Learned estimates of DFT results for materials that may not exist (not first-principles results)

formula & symmetry & theory & result \\
\hline
orthorhombic Sr2Sb2S7 & Cmc2_1 & ML-r²SCAN & high-frequency dielectric constant ε∞ (r2SCAN) 7.10 \\
rhombohedral Mg3NiRh4 & R-3m & ML-r²SCAN & unscreened plasma frequency 5.10 eV \\
Pt with S in solid solution (600 K) & - & ML-r²SCAN & grain boundary segregation free energy -1.21 eV \\
cubic Ba2Sr4Sc3P4C2 & P-43m & ML-r2SCAN+rVV10 & ΔHf -0.90 eV/atom \\